This document contains no calculations or measurements, only machine-learned estimates of what each named method would give. Some random noise has been added.

For the (B_Si–B_i) defect complex in zirconium(IV) silicate (No. 141), the ML-HSE06 pairing energy for neutral defects (> 0 is attractive) is about 6.8 eV.
Result for S occupying one Ge site at the interface between Sc and Ge(110) (remark: an idealized interface), ML-r2SCAN level, best-site segregation energy (interface minus semiconductor interior): -3.2 eV.
In this work, the cluster binding energy (isolated neutral vacancy and dopants minus the neutral cluster) for a monovacancy with two S and two N substituted in its first shell in Si-I at the ML-HSE06 level is 10.73 eV.
Note on a pair made of the Hf vacancy and a substitutional Ba impurity at the Hf site in zircon-type HfSiO4: complex binding energy (neutral pair from neutral constituents, positive if bound) with ML-HSE06 is about 1.87 eV.
With exchange and correlation described by ML-HSE06, the binding energy of the complex (positive = bound) for neutral pair from neutral constituents for Li on In's site next to interstitial Sc in CuAu-I ordered InGaAs2 (P-4m2, an ordered alloy) is 2.0 eV.
For the work of adhesion (energy per area to part the interface into relaxed surfaces, leaving the impurity where the energy is lower) of Zn(0001)/CrB-type NbB(111) with Cl at 0.14 monolayer coverage between film and substrate (remark: not checked against measurements), ML-r2SCAN yields 1.56 J/m^2.
For a sodium–manganese defect pair (Na_Mg–Mn_Mg) in MgO (Fm-3m, #225), ML-HSE06 gives the binding energy (neutral defects, energy cost of separating the pair) as about 5.09 eV.
Next is a Taᵢ-Feᵢ pair in beta-Ga₂O₃ (C2/m), where ML-HSE06 puts the binding energy of the complex (neutral pair from neutral constituents, positive means attraction) at 1.1 eV.
